Surrogate-model predictions

C substituting for O paired with Te in place of one O atom in bixbyite In2O3 was studied in estimated HSE06, where its pair binding energy at total charge 0 equals 0.92 eV.
Within ML-HSE06, the nearest-neighbour configuration of substitutional As on the C site and one F atom in an interstitial position in C (Fd-3m) is found to have a neutral binding energy of 5.98 eV.
Bi on Si's site next to a vacancy of C in 3C-SiC (F-43m) was studied in ML-estimated HSE06, where its binding energy (attraction positive) for Bi_Si(+1) + v_C(+1) → Bi_Si–v_C(+2) equals 1.22 eV.
Within ML-estimated HSE06, a nearest-neighbor pair of iodine in place of one arsenic atom and beryllium at a gallium site in zinc-blende GaAs is found to have a binding energy of the +1 complex of 0.85 eV.
A complex of a Sb atom occupying a Ga site and a V_Ga vacancy in wurtzite GaN (P63mc) was studied in surrogate HSE06, where its charge-conserving binding energy for Sb_Ga(+2) + v_Ga(0) → Sb_Ga–v_Ga(+2) equals 0.62 eV.
Within ML-predicted HSE06, the Nb_Hf substitutional defect and the Ni interstitial side by side in monoclinic HfO2 is found to have an equilibrium binding energy at mid-gap of -0.11 eV.
The N_O-F_i complex in β-Ga2O3 was studied in ML-predicted HSE06, where its binding energy (positive if they attract) (N_O(0) + F_i(-1) → N_O–F_i(-1)) equals 0.14 eV.
The first-neighbour pair formed by a single Mn interstitial and the Zr-on-Sc substitution in cubic Sc2O3 was studied in ML-predicted HSE06, where its fixed-charge binding energy (q = 0) equals 0.71 eV.
Within estimated HSE06, the C_Ga-Be_i complex in zinc-blende GaP is found to have a binding energy associated with C_Ga(+1) + Be_i(0) → C_Ga–Be_i(+1) of 1.81 eV.
Within surrogate HSE06, a nearest-neighbor pair of Li substituting for Al and Cl at an O site in α-Al2O3 (R-3c) is found to have a binding energy, neutral complex from neutral partners of 8.57 eV.
Within ML-predicted HSE06, a nearest-neighbor pair of a S atom occupying a N site and C in place of one N atom in β-Si3N4 is found to have an association energy for C_N(0) + S_N(+1) → C_N–S_N(+1) of 0.12 eV.
Ag on W's site next to Fe on W's site in 2H-WS2 (P63/mmc) was studied in ML-HSE06, where its reaction energy gain for Ag_W(-2) + Fe_W(0) → Ag_W–Fe_W(-2) equals 0.23 eV.
Within estimated HSE06, the first-neighbour pair formed by the Ca-on-Zn substitution and Zr at a site normally held by Zn in InGaZnO4 (P2/m) (an ordered alloy) is found to have a Fermi-level-dependent binding energy at the valence band's top of 0.08 eV.
Within surrogate HSE06, In occupying one Mg site and La at a site normally held by Mg on neighbouring sites in MgO (Fm-3m) is found to have a binding energy of the pair in charge state 0 of 0.45 eV.
A nearest-neighbor pair of an extra, interstitial C atom and N at an O site in tetragonal SrTiO3 (I4/mcm) was studied in surrogate HSE06, where its energy released by the reaction N_O(+3) + C_i(+4) → N_O–C_i(+7) equals 0.14 eV.
Interstitial Cl next to interstitial N in bixbyite Y2O3 was studied in surrogate HSE06, where its stabilization energy of the pair in Cl_i(0) + N_i(+1) → Cl_i–N_i(+1) equals 0.95 eV.
Within ML-predicted HSE06, a complex of Cd substituting for Zn and N on the O site in wurtzite ZnO (P63mc) is found to have a pair binding energy for a Fermi level at mid-gap of 0.23 eV.
A single La atom replacing Hf in the first coordination shell of Na at a site normally held by Zr in HfZrO4 (Pc) (an ordered alloy) was studied in ML-estimated HSE06, where its complex binding energy, La_Hf(0) + Na_Zr(+1) → La_Hf–Na_Zr(+1) equals 0.85 eV.
An interstitial O atom adjacent to F on the O sublattice in α-quartz SiO2 was studied in estimated HSE06, where its energy released by the reaction F_O(+1) + O_i(0) → F_O–O_i(+1) equals 0.71 eV.
Within ML-HSE06, a complex of Hf at an In site and an extra, interstitial Be atom in ZB InP is found to have a binding energy for all-neutral constituents of 0.3 eV.
A complex of a P atom occupying a Si site and a Fe_i interstitial in c-Si was studied in ML-HSE06, where its E_B (neutral) equals 0.01 eV.
A Ti atom occupying a B site next to a Ni atom at an interstitial site in hexagonal BN was studied in ML-HSE06, where its equilibrium binding energy at the conduction band's bottom equals 1.12 eV.
A single Mg atom replacing Sn as a nearest neighbour of Ga substituting for Sn in cassiterite (SnO2) was studied in surrogate HSE06, where its binding energy associated with Ga_Sn(0) + Mg_Sn(+1) → Ga_Sn–Mg_Sn(+1) equals 0.99 eV.
Within ML-estimated HSE06, Sb on La's site next to Zr on La's site in rhombohedral LaAlO3 (R-3c) is found to have a binding energy for Sb_La(0) + Zr_La(+1) → Sb_La–Zr_La(+1) of 0.24 eV.
The Sr_W-H_i complex in 2H-WSe2 (P63/mmc) was studied in surrogate HSE06, where its binding energy at E_F = mid-gap equals 1.27 eV.
Hf on Al's site next to interstitial Mn in wurtzite AlN was studied in estimated HSE06, where its binding energy (positive if they attract) (Hf_Al(0) + Mn_i(0) → Hf_Al–Mn_i(0)) equals 1.05 eV.
As on Si's site next to S on Si's site in SiGe, ordered as zinc blende (the real alloy is random) was studied in ML-estimated HSE06, where its binding energy at E_F = mid-gap equals 0.02 eV.
Within ML-HSE06, B on Ge's site next to interstitial F in diamond-cubic Ge (Fd-3m) is found to have a binding energy for E_F pinned at mid-gap of 0.21 eV.
Within ML-estimated HSE06, Ga on O's site next to Ge on Hf's site in HfSiO4 (I41/amd) is found to have a binding energy with the Fermi level at the valence band's top of 1.01 eV.
Within ML-estimated HSE06, the nearest-neighbour pair of substitutional Li on the Si site and a vacancy left by a missing O atom in orthorhombic Si2N2O is found to have a binding energy for all-neutral constituents of 3.59 eV.
The first-neighbour pair formed by interstitial N and Al occupying one Mo site in 2H-MoS2 (P63/mmc) was studied in estimated HSE06, where its fixed-charge binding energy (q = 0) equals 1.33 eV.
Carbon at an oxygen site beside boron replacing a zirconium atom in monoclinic ZrO2 was studied in estimated HSE06, where its E_B (neutral) equals 4.5 eV.